Estimates, from a fitted model

Columns: ML-estimated lattice constant c [ångströms]; ML-estimated formation enthalpy [eV/atom]; ML-estimated bulk modulus [GPa]; ML-estimated coefficient of thermal conductivity [W/(m K)]
FeOs₃ (P6₃/mmc) is 4.591, 0.03, 350, 57
SrYSiH (P3m1) is 7.83, -0.68, 51, 2.70
ZrSe1.85S0.15 (P-3m1) is 7.14, -1.53, 36.8, 4.24
Na₆CdS₄ (P6₃mc) is 7.37, -1.20, 32.3, 2.38
Ba₅As₃H (P6₃/mcm) is 10.58, -1.12, 32.5, 0.93
Eu₀.₀₇Ba₀.₉₃Cd₂As₂ (P3̄m1) is 8.77, -0.74, 48.8, 2.07
NdSb₂Au (P4/nmm) is 9.98, -0.79, 78, 18.5
YCoAl₄Ge₂ (R3̄m) is 27.55, -0.53, 94, 22.3
La₀.₂Tb₀.₈Cl₃O₁₂ (P6₃/m) is 6.88, -0.70, 29.1, 1.81
CsCoZnF₆ (P4₂/mnm) is 7.53, -2.58, 46.6, 1.57